Approximate values from a learned model for materials that may not exist (not simulated directly)

Crystal; Space group; Functional; Result
Ni2MgSi4O12; C2, no. 5; ML-r²SCAN+U and HSE06; magnitude of the hydrostatic piezoelectric strain constant 2.0 pC/N
ScCoSr2O6; R3m, no. 160; ML-r²SCAN+U; Poisson coefficient 0.28
Hf4Co7Si6; Im-3m; ML-r²SCAN; bulk-to-shear modulus ratio 1.5
Mn3Ni7Ge2; I4/mmm; ML-r²SCAN; stiffness coefficient c33 226 GPa